Machine-learning estimates for real and hypothetical materials (not simulated directly)

Compound; Theory; ΔEc (BeTe relative to YCrO3) [eV]
cubic BeTe(100)/orthorhombic YCrO3(100) heterostructure; ML-r2SCAN+rVV10 with HSE06 band edges; 0.47